Estimated by a model fitted to DFT

surrogate HSE06 run on 4H-SiC, Al replacing a C atom paired with Fe substituting for C (remark: shallow levels aren't counted) finished: CBM-referenced depth of ε(0/-1) = 1.27 eV
ML-predicted HSE06 run on rhombohedral LaAlO3 in R-3c, complex of the O vacancy and an extra, interstitial K atom (remark: shallow levels aren't counted) finished: +3/+1 level below the conduction band minimum = 1.92 eV
ML-predicted HSE06 run on monoclinic HfO2, nearest-neighbour pair of one O atom in an interstitial position and substitutional Ba on the Hf site (remark: shallow levels aren't counted) finished: depth of the +1/0 level below the CBM = 4.85 eV
estimated HSE06 run on beta-Si3N4 in P63/m, C_Si-Y_Si pair (remark: shallow levels aren't counted) finished: -1/-2 transition level relative to the CBM (downward) = 1.28 eV
ML-predicted HSE06 run on ZrSiO4 in I41/amd, Lu atom occupying a Zr site paired with interstitial Li (remark: shallow levels aren't counted) finished: 0/-2 level below the conduction band minimum = 0.31 eV
ML-estimated HSE06 run on rutile GeO2, complex of Br in place of one O atom and Na in place of one Ge atom (remark: shallow levels aren't counted) finished: distance of the +2/+1 level below the conduction band = 3.38 eV
surrogate HSE06 run on HfZrO4 in Pc, complex of one Mg atom in place of a host Hf atom and Mg on the Zr sublattice at nearest-neighbour separation, an ordered alloy (remark: shallow levels aren't counted) finished: E_C − ε(+1/0) = 4.94 eV
surrogate HSE06 run on α-quartz SiO2, B on Si's site next to Li on Si's site (remark: shallow levels aren't counted) finished: ε(-3/-4) measured down from the conduction band edge = 2.23 eV
ML-predicted HSE06 run on m-ZrO2, P on Zr's site next to W on Zr's site (remark: shallow levels aren't counted) finished: transition level below conduction band (+1/-1) = 1.11 eV
ML-estimated HSE06 run on β-Ga2O3, Sn replacing a Ga atom beside a Cu_Ga substitution (remark: shallow levels aren't counted) finished: ε(+2/+1) measured down from the conduction band edge = 3.92 eV
ML-HSE06 run on tetragonal SrTiO3 in I4/mcm, Mn_Sr substitution paired with P replacing a Ti atom (remark: shallow levels aren't counted) finished: ε(+4/+3) measured down from the conduction band edge = 3.03 eV
estimated HSE06 run on wurtzite GaN, single Mn interstitial and Cl at an interstitial site side by side (remark: shallow levels aren't counted) finished: energy of the +4/+3 transition below the conduction band bottom = 3.11 eV
ML-estimated HSE06 run on zinc-blende GaAs, Si_Ga-Na_i complex (remark: shallow levels aren't counted) finished: transition level below conduction band (+2/0) = 0.14 eV
ML-predicted HSE06 run on A-type La2O3, In on La's site next to K on La's site (remark: shallow levels aren't counted) finished: 0/-2 transition level relative to the CBM (downward) = 4.03 eV
ML-estimated HSE06 run on ceria (CeO2) in Fm-3m, Cu-on-Ce substitution next to substitutional Al on the Ce site (remark: shallow levels aren't counted) finished: distance of the 0/-1 level below the conduction band = 2.48 eV
ML-estimated HSE06 run on zinc-blende GaP in F-43m, V_P vacancy beside Cu on the Ga site (remark: shallow levels aren't counted) finished: distance of the -2/-3 level below the conduction band = 0.24 eV
ML-HSE06 run on θ-Al2O3, Sr_Al-C_i complex (remark: shallow levels aren't counted) finished: depth of the 0/-1 level below the CBM = 2.81 eV
estimated HSE06 run on rutile TiO2, F_O substitutional defect as a nearest neighbour of the Re_Ti substitutional defect (remark: shallow levels aren't counted) finished: ε(+1/0) measured down from the conduction band edge = 0.35 eV
ML-predicted HSE06 run on wurtzite BeO, Se on O's site next to Zn on Be's site (remark: shallow levels aren't counted) finished: transition level below conduction band (0/-2) = 1.55 eV
surrogate HSE06 run on zinc-blende ZnSe, empty Zn lattice site directly beside a single Al atom replacing Zn (remark: shallow levels aren't counted) finished: ε(0/-1) measured down from the conduction band edge = 2.04 eV
ML-estimated HSE06 run on bixbyite In2O3, substitutional N on the O sublattice paired with an extra, interstitial Fe atom (remark: shallow levels aren't counted) finished: transition level below conduction band (+6/+5) = 2.18 eV
ML-predicted HSE06 run on SiGe, ordered as zinc blende (the real alloy is random), S_Ge substitution beside B in place of one Si atom (remark: shallow levels aren't counted) finished: transition level below conduction band (+1/0) = 0.18 eV
estimated HSE06 run on MgO in Fm-3m, interstitial H atom in the first coordination shell of substitutional Sr on the Mg site (remark: shallow levels aren't counted) finished: +1/-1 transition level relative to the CBM (downward) = 1.76 eV
ML-HSE06 run on orthorhombic Si2N2O, Be on Si's site next to Mg on Si's site (remark: shallow levels aren't counted) finished: depth of the -2/-3 level below the CBM = 3.79 eV